Surrogate-model predictions

We ran estimated r²SCAN+rVV10 on Ge3N4 (10-10) [P31c] covered by PbF2 (110) [Fm-3m] and found that its interface separation energy is 1.34 J/m2.
We ran estimated r²SCAN+rVV10 on CuZn (110)/NiGe (011) (remark: this method has passed no lab check, and failed one on pairs that react) and found that its work of interfacial separation per unit area is 2.34 J/m2.